{"compound": "orthorhombic Hg₃Mg₄Ca₃Se₁₀", "space_group": "No. 61", "method": "ML-r2SCAN+rVV10", "m_e* [m₀]": 0.25}
{"compound": "monoclinic Cr₆Mo₃H₁₆C₁₈N₄O₉", "space_group": "No. 5", "method": "ML-r2SCAN+rVV10", "m_e* [m₀]": 10}
{"compound": "orthorhombic Mo₃Sc₂LaN₉", "space_group": "No. 71", "method": "ML-r2SCAN, without spin-orbit coupling, over all directions", "m_e* [m₀]": 1.1}
{"compound": "triclinic Ca₁₀As₆Se₂₇C", "space_group": "No. 1", "method": "ML-DFT-r2SCAN", "m_e* [m₀]": 0.9}
{"compound": "monoclinic CaAgRbBr₄", "space_group": "No. 11", "method": "ML-r2SCAN+rVV10", "m_e* [m₀]": 0.4}
{"compound": "rhombohedral Ga₂CdO₂S₂", "space_group": "No. 166", "method": "ML-r2SCAN+rVV10", "m_e* [m₀]": 0.23}
{"compound": "MgScInSe3", "space_group": "Cmcm", "method": "ML-r2SCAN+rVV10", "m_e* [m₀]": 0.9}
{"compound": "cubic Li₁₀B₁₄O₂₅Cl₂", "space_group": "No. 196", "method": "ML-DFT-r2SCAN", "m_e* [m₀]": 0.9}